Approximate values: calculated results with some random noise added.

Turning to the AlxGa1−xAs (x = 0.5)/In0.125Al0.875As0.6875P0.3125 heterojunction on GaAs(001), the approximate HSE06 + spin-orbit coupling band offset VBM(Al0.5Ga0.5As) − VBM(In0.125Al0.875As0.6875P0.3125) amounts to 0.26 eV.
Approximate HSE06 + spin-orbit coupling predicts the band offset VBM(Ge) − VBM(Si0.25Ge0.75) for the Ge/Si1−xGex (x = 0.75) heterojunction on Ge(001) to be 0.03 eV.
We report the approximate HSE06 + spin-orbit coupling band offset VBM(AlAs0.875P0.125) − VBM(GaAs) for AlAs0.875P0.125/GaAs on Al0.375Ga0.625As(001) as about -0.47 eV.
The band offset VBM(Hg0.4375Cd0.1875Mg0.375Se0.9375Te0.0625) − VBM(In0.125Ga0.875Sb) obtained with approximate HSE06 + spin-orbit coupling for Hg0.4375Cd0.1875Mg0.375Se0.9375Te0.0625/In0.125Ga0.875Sb on GaSb(110) is -1.30 eV.
With approximate dielectric-dependent hybrid + spin-orbit coupling, the band offset VBM(β-Al0.75Ga1.25O3) − VBM(β-Al1.25In0.25Ga0.5O3) for the β-(AlxGa1−x)2O3 (x = 0.375)/β-Al1.25In0.25Ga0.5O3 heterojunction on β-Al0.75Ga1.25O3(010) (remark: this method failed a lab check: barrier for holes) is 0.11 eV.
For the BaZrxGe1−xO3 (x = 0.5)/BaTiO3 heterojunction on KTaO3(001), approximate dielectric-dependent hybrid + spin-orbit coupling gives the band offset VBM(BaZr0.5Ge0.5O3) − VBM(BaTiO3) as about -0.43 eV.
According to approximate HSE06 + spin-orbit coupling, the band offset VBM(Al0.9375Ga0.0625As0.5P0.5) − VBM(Al0.0625Ga0.9375P) for the Al0.9375Ga0.0625As0.5P0.5/AlxGa1−xP (x = 0.0625) heterojunction on GaP(001) equals -0.30 eV.
For the CaZrxSn1−xO3 (x = 0.75)/BaTiO3 heterojunction on BaTiO3(001), approximate dielectric-dependent hybrid + spin-orbit coupling gives the band offset VBM(CaZr0.75Sn0.25O3) − VBM(BaTiO3) as -0.8 eV.
For reference, the approximate dielectric-dependent hybrid + spin-orbit coupling band offset VBM(β-Al0.75Ga1.25O3) − VBM(β-Al0.5Ga1.5O3) for the β-(AlxGa1−x)2O3 (x = 0.375)/β-(AlxGa1−x)2O3 (x = 0.25) heterojunction on β-Ga2O3(−201) (remark: this method failed a lab check: barrier for holes) is 0.04 eV.
The approximate HSE06 + spin-orbit coupling prediction for the band offset VBM(AlAs0.6875P0.3125) − VBM(In0.4375Al0.5625P) of AlAs0.6875P0.3125/In0.4375Al0.5625P on AlAs0.6875P0.3125(001) is about -0.12 eV.
The approximate HSE06 + spin-orbit coupling result for the band offset VBM(In0.125Al0.875Sb) − VBM(AlAs0.375Sb0.625) of the InxAl1−xSb (x = 0.125)/AlAs1−xSbx (x = 0.625) heterojunction on GaSb(001) is about 0.06 eV.
Using approximate HSE06 + spin-orbit coupling, we find that the band offset VBM(In0.875Ga0.125As) − VBM(InAs0.8125P0.1875) for In0.875Ga0.125As/InAs0.8125P0.1875 on GaSb(001) is about 0.05 eV.
For reference, the approximate HSE06 + spin-orbit coupling band offset VBM(Al0.0625Ga0.9375As) − VBM(Al0.6875Ga0.3125As) for Al0.0625Ga0.9375As/Al0.6875Ga0.3125As on GaAs(001) is 0.27 eV.
Approximate HSE06 + spin-orbit coupling puts the band offset VBM(AlAs0.875P0.125) − VBM(GaAs) for the AlAs1−xPx (x = 0.125)/GaAs heterojunction on GaAs(110) at -0.8 eV.
The approximate HSE06 + spin-orbit coupling prediction for the band offset VBM(Si0.71875Ge0.25Sn0.03125) − VBM(Si0.9375Sn0.0625) of the Si0.71875Ge0.25Sn0.03125/Si1−xSnx (x = 0.0625) heterojunction on Si(110) is about 0.15 eV.
